Machine-learned estimates follow: all values approximate what the named method would give, and none is a calculation or measurement. Some random noise has been added.

The relaxed separation work for TiN(001) on Ti-terminated Ti3AlC2(0001) (312 MAX type) with 1/4 ML of hydrogen where the two meet (remark: not checked against measurements), according to ML-estimated r²SCAN, is 1.34 J m⁻².
For the relaxed separation work (lower of the values for leaving the impurity on the film or on the substrate) for K(110) deposited over 6.5e14 atoms/cm² of magnesium on PtSi(210) (MnP type) (remark: not checked against measurements), the ML-estimated r²SCAN value is 0.6 J m⁻².
The relaxed film-substrate work of separation that ML-estimated r²SCAN assigns to the Cr(110)/TiSi-terminated Ti5Si3(10-11) (Mn5Si3 type) stack with chlorine at 0.60 monolayer coverage between the layers (remark: not checked against measurements) is 0.77 J m⁻².
The ML-estimated r²SCAN+rVV10 functional places the relaxed work of separation (cost per unit area of detaching the film, with the impurity on the more favourable face) for TiAl(101) in contact with Ti-terminated Ti5Si3(10-11) (Mn5Si3 type) across an interface containing 6.6 hydrogen atoms per square nanometre (remark: this method has passed no lab check, and failed one on pairs that react) at 3.02 J m⁻².
Modelling Rh(111) on HfO2(001) (tetragonal zirconia structure) with chromium at 0.42 monolayer coverage where the two meet (remark: this method failed a lab check: a work of adhesion's change between two substrates) with ML-estimated r²SCAN+rVV10, one finds that the impurity-modified work of separation is 2.4 J m⁻².
Question: For Ir(111) bonded to TiO2(101) (rutile structure) with 5.0e14 nitrogen atoms per square centimetre in between (remark: this method failed a lab check: a work of adhesion's change between two substrates), what is the impurity-modified work of separation in ML-estimated r²SCAN+rVV10? Answer: 0.6 J m⁻².
Entry for an interface holding boron at 1.14 monolayer coverage between Ce(111) and TiSi2(111) (C54 structure) (remark: this method has passed no lab check, and failed one on pairs that react): ML-estimated r²SCAN+rVV10 separation energy per unit area (after relaxation, impurity kept on the side that minimizes the energy) = 2.79 J m⁻².
The ML-estimated r²SCAN prediction for the interfacial work of separation (both surfaces relaxed, impurity retained by the one that binds it more strongly) of Sb(0001) bonded to La2O3(0001) (A-type sesquioxide type) with oxygen impurities at 3.3e14 cm⁻² in between (remark: not checked against measurements) is 0.5 J m⁻².
Result for Ti(0001) on Bi2O3(-101) (bismite type) with boron at a coverage of 1.07 ML trapped beneath the film (remark: not checked against measurements), ML-estimated r²SCAN level, relaxed interfacial work of separation: 2.5 J m⁻².
This section concerns an overlayer of Cr(110) on Pb-terminated PbTiO3(100) (tetragonal perovskite type) with 11.2 atoms/nm² of fluorine at the buried interface (remark: not checked against measurements), whose relaxed work of adhesion in ML-estimated r²SCAN is about 0.4 J m⁻².
In the case of an overlayer of Ag(111) on MoB(112) (α-MoB type) with 1/4 ML of fluorine at the buried interface (remark: not checked against measurements), the relaxed interfacial work of separation from ML-estimated r²SCAN is about 1.0 J m⁻².
In the ML-estimated r²SCAN+rVV10 description of the Pd(111)/MgAl2O4(001) (spinel type) interface after the addition of nitrogen at a coverage of 1/4 ML (remark: this method failed a lab check: a work of adhesion's change between two substrates), the work of separation (relaxed separated slabs minus the joined interface, per unit area, with the impurity on its preferred side) is 0.7 J m⁻².
The ML-estimated r²SCAN number for the relaxed work of separation of the interface between Rh(111) and Ti-terminated Ti3SiC2(0001) (312 MAX type) containing 2/3 ML of fluorine (remark: not checked against measurements) is about 0.2 J m⁻².
Our ML-estimated r²SCAN+rVV10 estimate of the relaxed work of separation for Sr-terminated SrHfO3(010) (orthorhombic perovskite type) coated with Ti(0001), with oxygen at a dose of 4.0e14 cm^-2 at the boundary (remark: this method failed a lab check: a work of adhesion's change between two substrates) is 1.8 J m⁻².
ML-estimated r²SCAN+rVV10 predicts the relaxed film-substrate work of separation for an overlayer of TiAl(101) on Al-terminated Ti2AlN(0001) (211 MAX type) with chlorine at a dose of 1.1e15 cm^-2 at the buried interface (remark: this method has passed no lab check, and failed one on pairs that react) to be 0.9 J m⁻².
